## KTmSe2 [#166]
ML-r²SCAN shifted to the HSE06 gap results
Abbe number: 13